IrPtCuBi (No. 160)
functional: ML-r2SCAN
⟨ε2^inter⟩ (800–2500 nm): 37.8

Ca2LaAl2Si2Mo5 (No. 156)
functional: ML-r2SCAN
spectral reflectance R(λ) at 650 nm: 51.8 %

Hf2Co3Zn (No. 166)
functional: ML-r2SCAN
ratio of absorption cross-section to particle volume for a small sphere suspended in water at wavelengths of 400 to 700 nm: 13.4 μm²/μm³

CrSi3 (Pmma)
functional: ML-r2SCAN
N(EF): 0.160 per eV per atom

ErInNi4O7 (No. 166)
functional: ML-r2SCAN
ε_ionic: 8.3

HgZn2Te3 (Cc)
functional: ML-HSE06
estimated Eg^SOC: 1.16 eV

Hf2ScCoAg2 (No. 123)
functional: ML-r2SCAN
minimum plasma frequency: 2.20 eV

Ca3PtAs2 (No. 6)
functional: ML-r2SCAN+rVV10
cohesive energy Ec including the spin-orbit interaction: 4.26 eV atom⁻¹

Al9InSi2 (P4/mmm)
functional: ML-r2SCAN
maximum plasma energy ħω_p: 9.89 eV

Ti5Ga2In (P21212)
functional: ML-r2SCAN
interband part of Im ε(ω) at a photon energy of 1.25 eV: 30.5

Na3MnAs2 (No. 72)
functional: ML-r2SCAN+rVV10
square root of the mean-square Fermi velocity: 2.73 ×10⁵ m/s

Sc5Ni4Si6 (No. 44)
functional: ML-r2SCAN
visible transmittance T_vis at a film thickness of 10 nm: 23.9 %